Estimated by a model fitted to DFT

Compound & Space group & Case & Method & Result \\
\hline
orthorhombic Si2N2O & - & first-neighbour pair formed by the Ni_i defect and a vacant N site & ML-estimated HSE06 & complex binding energy for total charge -3 1.59 eV \\
zinc-blende ZnTe & - & Be occupying one Zn site next to a vacant Zn site & ML-predicted HSE06 & neutral-state association energy 0.14 eV \\
AlN & P63mc & C migration by the vacancy mechanism, wurtzite, on Al's site, paired with a vacancy of Al, charge -2 & ML-estimated r2SCAN & migration barrier 2.82 eV \\
C & Fd-3m & Pd_C substitution paired with Zn replacing a C atom & ML-HSE06 & neutral complex dissociation energy 5.65 eV \\